Surrogate-model predictions

Task: estimate the ML-estimated r²SCAN+rVV10 result for RuTe₂(100) on Ba₂PdF₆(100).
Answer: work of separation per unit area 0.8 J/m²

Q: What does ML-estimated r²SCAN+rVV10 give for TaB(001) on FeGa₃(111) (remark: this method failed a lab check: work of separation)?
A: The work of separation per unit area is 3.4 J/m².